These calculated values have been blurred a little, so none is exact

monoclinic HfO2, Nb occupying one Hf site paired with the Ba_Hf substitutional defect at nearest-neighbour distance
functional: approximate HSE06
remark: the host may rearrange around Ba_Hf(0)
binding energy of the neutral pair: 2.78 eV